Mg2ZnGa3 (Cm) / ML-r2SCAN meta-GGA / permittivity at 633 nm (ε1): 3.3
Zr-Fe-Sn compound Zr5FeSn3 (P63/mcm) / ML-r2SCAN meta-GGA / permittivity at 633 nm (ε1): 4.6
samarium manganese palladium fluoride Sm2Mn9Pd27F2 (P4/m) / ML-r2SCAN meta-GGA / permittivity at 633 nm (ε1): -0.2
MgPt2Zn5 (Immm) / ML-r2SCAN meta-GGA / permittivity at 633 nm (ε1): -13.5
Ca-Mg-Ni compound Ca3Mg2Ni13 (P41212) / ML-r2SCAN meta-GGA / permittivity at 633 nm (ε1): -7.9
lanthanum gallium nickel phosphide La2GaNi3P4 (P-4m2) / ML-r2SCAN meta-GGA / permittivity at 633 nm (ε1): 3.8
Sc3TlB5 (P-3m1) / ML-r2SCAN meta-GGA / permittivity at 633 nm (ε1): 3.2
dysprosium dihydride (Fm-3m) / ML-r2SCAN meta-GGA / permittivity at 633 nm (ε1): 2.8
La11Sn4P3S14 (P4/m) / ML-r2SCAN meta-GGA / permittivity at 633 nm (ε1): 6.3
Ca3La9Mg4Ag3Au2 (C2/m) / ML-r2SCAN meta-GGA / permittivity at 633 nm (ε1): -9.9
Nb4SiTe4 (Pbam) / ML-r2SCAN meta-GGA / permittivity at 633 nm (ε1): 10.9
Sc-Pd-Pt-Ta compound Sc4Pd2PtTa (P2/m) / ML-r2SCAN meta-GGA / permittivity at 633 nm (ε1): -6.1
Au4ZnBi2Ga (I4/mmm) / ML-r2SCAN+rVV10 / permittivity at 633 nm (ε1): -25.6
Mg4Ga7Sn3Pd5Au3 (I4/m) / ML-r2SCAN meta-GGA / permittivity at 633 nm (ε1): -12.5
titanium palladium oxide Ti3PdO (Cmcm) / ML-r2SCAN meta-GGA / permittivity at 633 nm (ε1): -3.6
scandium gallium germanide Sc4Ga12Ge (Im-3m) / ML-r2SCAN meta-GGA / permittivity at 633 nm (ε1): -15.8